Estimated by a model fitted to DFT

{"formula": "Ba(110)–KMgF3(110) interface", "xc": "ML-predicted r2SCAN+rVV10", "remark": "this method failed a lab check: a work of adhesion's change between two substrates", "interfacial cleavage energy [J/m^2]": 0.5}
{"formula": "K3Sb(0001)/TiS2(0001) interface", "xc": "ML-predicted r2SCAN+rVV10", "work of separation (WoS) [J/m^2]": 0.8}